orthorhombic ZnTi3N (Cmcm, No. 63)
functional: ML-r2SCAN meta-GGA
remark: without LO-TO splitting
highest phonon wavenumber at q = 0 (without LO–TO splitting): 599 cm-1